Output of a DFT surrogate for possibly hypothetical materials.

A H_{i} center in lanthanum zirconate pyrochlore was studied in an ML model of the study of a defect (r2SCAN, against HSE06's band edges) (remark: further charges may be stable), where its defect formation energy for a midgap Fermi level, minimized over the allowed atomic chemical potentials equals 0.83 eV.

Within an ML model of the study of a defect (r2SCAN+rVV10, against HSE06's band edges), a vanadium interstitial defect in rhombohedral Pb1 Sn1 Te2 (space group R-3m) (remark: further charges may be stable) is found to have a defect formation energy for a midgap Fermi level, minimized over the allowed atomic chemical potentials of 1.32 eV.

A Cl_{O} center in orthorhombic Mg1 O5 Sn2 (space group Cmcm) (in the growth limit that most favours this defect) was studied in ML-r2SCAN with HSE06 band edges (remark: further charges may be stable), where its defect formation energy at mid-gap equals 0.25 eV.

Hg on In's site in In3AgHg2S7 (space group Cc) was studied in an ML model of the study of a defect (r2SCAN+rVV10, against HSE06's band edges) (remark: further charges may be stable), where its defect formation energy for a midgap Fermi level, minimized over the allowed atomic chemical potentials equals 0.54 eV.

Within ML-r2SCAN with HSE06 band edges, Sr vacancy in Sr2GdTaO6 (space group I4/m) (in the growth that favours it most) (remark: further charges may be stable) is found to have a defect formation energy at mid-gap of 0.05 eV.

Within ML-r2SCAN with HSE06 band edges, a Mg_{As} center in rhombohedral As4 Cd1 Ga4 S1 (space group R3m) (in the growth limit that most favours this defect) (remark: further charges may be stable) is found to have a defect formation energy at mid-gap of 2.34 eV.

Within ML-r2SCAN with HSE06 band edges, Pt on Ge's site in Ag2GeS3 (space group Cmc21) (in the growth that favours it most) (remark: further charges may be stable) is found to have a defect formation energy at mid-gap of 1.48 eV.

A V_{Sb} center in hexagonal Mg1 O9 Sb2 Sr3 (space group P6_3/mmc) (in the growth limit that most favours this defect) was studied in ML-r2SCAN with HSE06 band edges (remark: further charges may be stable), where its defect formation energy at mid-gap equals 4.31 eV.

A Zn_{i} center in cubic Ga1 In3 O6 (space group Ia-3) was studied in an ML model of the study of a defect (r2SCAN, against HSE06's band edges) (remark: further charges may be stable), where its defect formation energy for a midgap Fermi level, minimized over the allowed atomic chemical potentials equals 0.07 eV.

A V_{Cd} center in tetragonal cadmium diarsenide (space group P4_32_12) (in the growth limit that most favours this defect) was studied in ML-r2SCAN with HSE06 band edges (remark: further charges may be stable), where its defect formation energy at mid-gap equals 1.57 eV.

A N_{H} center in hexagonal H4 Mg3 (space group P6_3/m) (in the growth limit that most favours this defect) was studied in ML-r2SCAN with HSE06 band edges (remark: further charges may be stable), where its defect formation energy at mid-gap equals 0.73 eV.

Within ML-r2SCAN with HSE06 band edges, La on Y's site in YScO3 (space group Pnma) (in the growth that favours it most) (remark: further charges may be stable) is found to have a defect formation energy at mid-gap of 0.44 eV.

Within ML-r2SCAN with HSE06 band edges, Co on C's site in CaC2 (space group I4/mmm) (in the growth that favours it most) (remark: further charges may be stable) is found to have a defect formation energy at mid-gap of 1.79 eV.

Within ML-r2SCAN with HSE06 band edges, Ta on Zr's site in La4Zr3O12 (space group P1) (in the growth that favours it most) (remark: further charges may be stable) is found to have a defect formation energy at mid-gap of -1.07 eV.

Within ML-r2SCAN with HSE06 band edges, a Li_{Ca} center in triclinic Ca2 O10 Si2 Ti1 Zr1 (space group P-1) (in the growth limit that most favours this defect) (remark: further charges may be stable) is found to have a defect formation energy at mid-gap of 0.72 eV.

A Zn_{Al} center in tetragonal Al1 Dy1 O4 Sr1 (space group I4mm) (in the growth limit that most favours this defect) was studied in ML-r2SCAN with HSE06 band edges (remark: further charges may be stable), where its defect formation energy at mid-gap equals -0.28 eV.

Within ML-r2SCAN with HSE06 band edges, a Li_{Cd} center in cubic cadmium sulfide (space group F-43m) (in the growth limit that most favours this defect) (remark: further charges may be stable) is found to have a defect formation energy at mid-gap of 0.42 eV.

Sn on Sb's site in Ca2NbSbO7 (space group Ima2) was studied in an ML model of the study of a defect (r2SCAN, against HSE06's band edges) (remark: further charges may be stable), where its defect formation energy for a midgap Fermi level, minimized over the allowed atomic chemical potentials equals 0.18 eV.

Within an ML model of the study of a defect (r2SCAN, against HSE06's band edges, with one trapped carrier's self-interaction removed), interstitial Na in TiO2 (space group Pnma) (remark: further charges may be stable) is found to have a defect formation energy for a midgap Fermi level, minimized over the allowed atomic chemical potentials of -0.44 eV.

Within ML-r2SCAN+rVV10 with HSE06 band edges, a Se_{i} center in orthorhombic In2 Se4 Sr1 (space group Fddd) (in the growth limit that most favours this defect) (remark: further charges may be stable) is found to have a defect formation energy at mid-gap of 0.81 eV.

Al on Ga's site in Ga11AlO18 (space group Cm) (in the growth that favours it most) was studied in ML-r2SCAN with HSE06 band edges (remark: further charges may be stable), where its defect formation energy at mid-gap equals -0.15 eV.

A Ta_{W} center in tetragonal O6 Sc2 W1 (space group P4_2/mnm) (in the growth limit that most favours this defect) was studied in ML-r2SCAN with HSE06 band edges (remark: further charges may be stable), where its defect formation energy at mid-gap equals 0.24 eV.

Se on Hg's site in Ba9Hg2Se9 (space group I4/mmm) (in the growth that favours it most) was studied in ML-r2SCAN+rVV10 with HSE06 band edges (remark: further charges may be stable), where its defect formation energy at mid-gap equals 0.93 eV.

Within ML-r2SCAN with HSE06 band edges, C vacancy in C14H10O4Sn (space group P-1) (in the growth that favours it most) (remark: further charges may be stable) is found to have a defect formation energy at mid-gap of 0.51 eV.